Properties predicted by machine learning for known or invented materials (not first-principles results).

ZrWO5 in P-1 by ML-HSE06 -> static relative permittivity 22
rhombohedral ErAuO₂ in R3̄m by ML-r²SCANh -> static relative permittivity 11
monoclinic La(SH)S in P2₁/m by ML-r²SCAN and r²SCAN+rVV10 -> static relative permittivity 12
triclinic HgCd₇Ga₈P₈S₈ in P1 by ML-r2SCAN -> static relative permittivity 11